Estimated by a model fitted to DFT

We ran ML-predicted HSE06 on the S-on-C substitution directly beside Na at an interstitial site in diamond (remark: shallow levels aren't counted) and found that its ε(+3/+2) above the valence band maximum is 0.88 eV.